compound & symmetry & method & localized surface plasmon resonance quality factor −ε$_{1}$/ε$_{2}$ at 633 nm \\
\hline
YScCr$_{6}$Ni$_{2}$ & I4/mmm, No. 139 & ML-r2SCAN meta-GGA & 0.02 \\
Na$_{3}$Ag$_{2}$Zn & P4/mmm, No. 123 & ML-r2SCAN meta-GGA & 2.84 \\
Y2AlGa3Pd6F4 & P-4m2 & ML-r2SCAN meta-GGA & 0.15 \\
NaTi3VO3 & R3m & ML-r2SCAN+rVV10 & 0.02 \\
Sc$_{3}$PdPt$_{2}$ & P4/mmm, No. 123 & ML-r2SCAN meta-GGA & 0.99 \\
CoRhGe$_{2}$ & P2$_{1}$/c, No. 14 & ML-r2SCAN meta-GGA & 0.00 \\
Hf$_{5}$NbPt$_{4}$ & P4/mmm, No. 123 & ML-r2SCAN meta-GGA & 0.61 \\
Sc$_{2}$Rh$_{2}$Au & C2/c, No. 15 & ML-r2SCAN meta-GGA & 0.00 \\
Ag$_{3}$CuSn & P2$_{1}$/m, No. 11 & ML-r2SCAN meta-GGA & 1.08 \\
LaRhZn$_{11}$ & C2/m, No. 12 & ML-r2SCAN meta-GGA & 0.34 \\
YRhGaSn$_{2}$ & I$\bar{4}$m2, No. 119 & ML-r2SCAN meta-GGA & 0.06 \\
YPd$_{2}$Al$_{2}$ & I4/mmm, No. 139 & ML-r2SCAN meta-GGA & 1.74 \\